Estimates from a network trained on simulations for possibly hypothetical materials

Formula & Theory & Remark & Barrier height for holes going from BaZrO$_3$ to SrZr$_{0.25}$Hf$_{0.75}$O$_3$ [eV] \\
\hline
BaZrO3/SrZr0.25Hf0.75O3 on SrSn0.75Ti0.25O3(001) & an ML model of a dielectric-dependent hybrid+SOC & this method failed a lab check & 0.10 \\